* P6$_{3}$mc InN (11$\bar{2}$0) with a Fm$\bar{3}$m Al (110) overlayer: ML-r²SCAN+rVV10 minimum interfacial distance 1.8 angstrom